Note: every value here is a machine-learned estimate of the named method's result; none was calculated or measured. Some random noise has been added.

If ML-estimated DFT-HSE06 is used for a Sb_In-V_Ga pair in CuAu-I ordered In0.5Ga0.5As (P-4m2, alloy with ordered site occupancy), the resulting binding energy (positive if they attract) (between neutral defects) is 1.9 eV.
Going by ML-estimated DFT-HSE06, the binding energy (positive if they attract) (between neutral defects) for a complex of an Ag interstitial defect and a Ni interstitial defect (Ag_{i}–Ni_{i}) in cubic Y2O3 should be 1.26 eV.
If ML-estimated DFT-HSE06 is used for an O_i-Zr_i pair in rutile (titanium dioxide), the resulting binding energy (positive if they attract) (between neutral defects) is 3.25 eV.
In ML-estimated DFT-HSE06, the binding energy of the complex (isolated defects minus complex) for neutral pair from neutral constituents associated with Bi on N's site next to C on N's site in Si2N2O (Cmc21) is 1.70 eV.
ML-estimated DFT-HSE06 | a Na interstitial neighboring an Au interstitial in beta-Ga2O3 (C2/m) | binding energy (positive if they attract) (between neutral defects) | about 2.1 eV
According to ML-estimated DFT-HSE06, the binding energy E$_{b}$ (positive means attraction) for neutral defects for Al$_\text{i}$–Be$_\text{Ga}$ in alpha-GaN equals 5.0 eV.
Estimated binding energy (positive if they attract) (between neutral defects) for Bi on Te's site next to Nb on Cd's site in zinc-blende CdTe (F-43m) (ML-estimated DFT-HSE06): about 2.0 eV.
Method: ML-estimated DFT-HSE06; property: binding energy E_b (positive means attraction) for neutral pair from neutral constituents; structure: the Si_O–Cuᵢ complex in ordered Hf₀.₅Zr₀.₅O₂ (Pc, #7, ordered alloy); value: about 2.47 eV.
Method: ML-estimated DFT-HSE06; property: E<sub>b</sub> (neutral pair from neutral constituents, energy cost of separating the pair); structure: a Zn–Ta defect pair (Zn<sub>i</sub>–Ta<sub>i</sub>) in zinc blende ZnSe (F-43m, cubic); value: about 0.70 eV.
The binding energy (positive if they attract) (between neutral defects) obtained with ML-estimated DFT-HSE06 for La on Al's site next to S on As's site in zinc-blende AlAs (F-43m) is 0.7 eV.
For the B_i–Sr_Al complex in θ-aluminum(III) oxide, we find the ML-estimated DFT-HSE06 pair binding energy for neutral pair from neutral constituents (> 0 is attractive) to be 6.79 eV.
Note that the ML-estimated DFT-HSE06 binding energy (positive if they attract) (between neutral defects) for the nitrogen–phosphorus complex ($\mathrm{N_{C}}$–$\mathrm{P_{C}}$) in 4H-SiC (P6$_{3}$mc) is 2.1 eV.
Our ML-estimated DFT-HSE06 estimate of the Eb for neutral pair from neutral constituents (energy released on pairing) for Ta on Be's site next to interstitial Nb in wurtzite BeO (P63mc) is 0.4 eV.
If ML-estimated DFT-HSE06 is used for Mn at an interstitial site paired with an As dopant on a N site in Si₂N₂O (Cmc2₁, no. 36), the resulting binding energy for neutral defects (positive means attraction) is about 0.9 eV.
The ML-estimated DFT-HSE06 functional places the binding energy E$_b$ (neutral pair from neutral constituents, positive means attraction) for $\mathrm{Cl_{N}}$–$\mathrm{O_{i}}$ in h-BN (P6$_3$/mmc, #194) at about 7.98 eV.
Entry for Ru on Zn's site next to Zr on Zn's site in zinc-blende ZnS (F-43m): ML-estimated DFT-HSE06 pairing energy for neutral defects (> 0 is attractive) = 2.15 eV.
